Neural-network predictions

* K2TlVO4 (R3m): ML-DFT-r2SCAN (remark: without LO-TO splitting) highest optical phonon frequency at Γ 862 cm^-1
* Mg7MnNi2Te8 (Pca21): ML-r2SCAN+rVV10 (remark: without LO-TO splitting) highest optical phonon frequency at Γ 290 cm^-1
* K4Ag2InAlAs4 (I222): ML-r2SCAN+rVV10 (remark: without LO-TO splitting) highest optical phonon frequency at Γ 308 cm^-1
* Ga2Sn2O7 (P21/c): ML-HSEsol (remark: without LO-TO splitting) highest optical phonon frequency at Γ 902 cm^-1
* Zn2Si2AsO3 (C2): ML-DFT-r2SCAN (remark: without LO-TO splitting) highest optical phonon frequency at Γ 903 cm^-1
* La6GdAsO11 (P21/c): ML-DFT-r2SCAN (remark: without LO-TO splitting) highest optical phonon frequency at Γ 624 cm^-1
* Mg2MoO5 (Cmcm): ML-DFT-r2SCAN (remark: without LO-TO splitting) highest optical phonon frequency at Γ 901 cm^-1
* Ti18Si2SnSb3 (Amm2): ML-DFT-r2SCAN (remark: without LO-TO splitting) highest optical phonon frequency at Γ 351 cm^-1
* Zn2Hg3Se4S2 (P-43m): ML-r2SCAN+rVV10 (remark: without LO-TO splitting) highest optical phonon frequency at Γ 284 cm^-1
* CuSnTeO6 (C2/c): ML-r2SCAN+rVV10 (remark: without LO-TO splitting) highest optical phonon frequency at Γ 699 cm^-1
* Sr3Lu4O9 (R3): ML-DFT-r2SCAN (remark: without LO-TO splitting) highest optical phonon frequency at Γ 662 cm^-1
* LuVB3MoO10 (P-1): ML-r2SCANh (remark: without LO-TO splitting) highest optical phonon frequency at Γ 1301 cm^-1